Neural-network predictions for materials that may not exist (not first-principles results):

Calculations on ErSeF (Pmmn) with ML-r2SCAN+rVV10 yield a CBM effective mass of 0.82 mₑ.
With ML-r2SCAN+rVV10, we obtain for H18RhSe10O3F (P21) a CBM effective mass of 1.70 mₑ.
With ML-r²SCAN, we obtain for La₂RhRuO₈ (P-1) a CBM effective mass of 4.8 mₑ.
Calculations on KRb₃C₈I₁₂N₈ (P-1) with ML-r2SCAN+rVV10 yield a CBM effective mass of 2.74 mₑ.
With ML-r²SCAN, we obtain for RbSr(CN)₂Cl (I4/mmm) a CBM effective mass of 0.83 mₑ.
Calculations on Sr₃La₂Co₂PbO₁₀ (P1) with ML-r2SCAN+U yield a CBM effective mass of 2.77 mₑ.
With ML-r2SCAN+rVV10, without spin-orbit coupling, over all directions, we obtain for CdNbO3Cl (Pnma) a CBM effective mass of 1.84 mₑ.
With ML-r2SCAN+U, we obtain for TaNbVO₆ (P-31c) a CBM effective mass of 1.89 mₑ.
Calculations on Ba₂OBr₂ (Ibam) with ML-r2SCAN+rVV10, without spin-orbit coupling, over all directions yield a CBM effective mass of 0.50 mₑ.
Calculations on LaV₂ReO₁₀ (I4/m) with ML-r2SCAN+rVV10 yield a CBM effective mass of 3.1 mₑ.
With ML-r²SCAN, we obtain for Ag₂GeTeS₂ (Cmc2₁) a CBM effective mass of 0.144 mₑ.
Calculations on K₂HgHCl₃F₂ (P3) with ML-r2SCAN+rVV10 yield a CBM effective mass of 0.69 mₑ.